amorphous Hf13Ir87
functional: ML-r2SCAN
remark: a learned potential made the glass
density: 15.67 g/cc

amorphous As15Si85
functional: ML-r2SCAN+rVV10
remark: a learned potential made the glass
density: 3.63 g/cc

amorphous Al0.84Sc0.16OxNy (N/(N+O) = 0.5)
functional: ML-r2SCAN+rVV10
remark: a learned potential made the glass
density: 3.19 g/cc

amorphous Te0.87Ba0.13O1.87
functional: ML-r2SCAN+rVV10
remark: a learned potential made the glass
density: 5.53 g/cc

amorphous Si47Al33P20 oxynitride with 30% N
functional: ML-r2SCAN+rVV10
remark: a learned potential made the glass
density: 2.75 g/cc

amorphous Si34Ca31Zr20Y15 oxynitride with 50% N
functional: ML-r2SCAN+rVV10
remark: a learned potential made the glass
density: 3.85 g/cc

amorphous Ca0.51Y0.49O1.245
functional: ML-r2SCAN+rVV10
remark: a learned potential made the glass
density: 4.01 g/cc

amorphous Ta54Mo38Ni8
functional: ML-r2SCAN
remark: a learned potential made the glass
density: 13.75 g/cc